Surrogate-model predictions

Crystal & Functional & Remark & Separation work [J/m2] \\
\hline
P4$_{2}$/mnm Ti$_{2}$N(110)/P2$_{1}$/m V$_{2}$O$_{5}$(001) & ML-predicted r2SCAN+rVV10 & this method failed a lab check: work of separation & 5.18 \\
R$\bar{3}$c LaAlO$_{3}$(10$\bar{1}$4)/F$\bar{4}$3m BeSe(100) & ML-predicted r2SCAN+rVV10 & - & 1.54 \\
R$\bar{3}$m Ti$_{5}$Al$_{2}$C$_{3}$(0001)/Fm$\bar{3}$m PtSn$_{2}$(111) & ML-predicted r2SCAN+rVV10 & - & 2.81 \\
P6/mmm HfB$_{2}$(11$\bar{2}$0)/P$\bar{6}$m2 LiPd(0001) & ML-predicted r2SCAN+rVV10 & - & 3.82 \\
P4/mbm YB$_{4}$(001)/I4/mcm Fe$_{2}$B(001) & ML-predicted r2SCAN+rVV10 & - & 4.64 \\
I4/mcm CuAl$_{2}$(211)/P6/mmm HfB$_{2}$(0001) & ML-predicted r2SCAN+rVV10 & - & 4.19 \\
P4/mbm Nb3B2(110) on P3121 Se(10-10) & ML-predicted r2SCAN+rVV10 & this method failed a lab check: work of separation & 3.9 \\
Pm$\bar{3}$m VRh$_{3}$(100)/I4/mmm K$_{2}$UO$_{4}$(001) & ML-predicted r2SCAN+rVV10 & this method failed a lab check: work of separation & 0.85 \\
C2/m TiO(001)/P4$_{2}$/mnm TiO$_{2}$(100) & ML-predicted r2SCAN+rVV10 & this method failed a lab check: work of separation & 2.53 \\
R$\bar{3}$c NaNO$_{3}$(10$\bar{1}$1)/P4$_{2}$/nmc ZrO$_{2}$(100) & ML-predicted r2SCAN+rVV10 & - & 0.74 \\
Pm-3m Ti3InN(100) on Cmcm NiB(010) & ML-predicted r2SCAN+rVV10 & - & 4.36 \\
Ibam SiS2(110) on Fd-3m Si(110) & ML-predicted r2SCAN+rVV10 & - & 0.28 \\